Estimates from a network trained on simulations for possibly hypothetical materials (not simulated directly)

| Crystal | Symmetry | Theory | Crystallographic density D_x [g/cc] |
|---|---|---|---|
| CdGa4As4S | R3m | ML-r2SCAN+rVV10 | 5.21 |
| LaYPd4Sn2 | R-3m | ML-r²SCAN | 8.88 |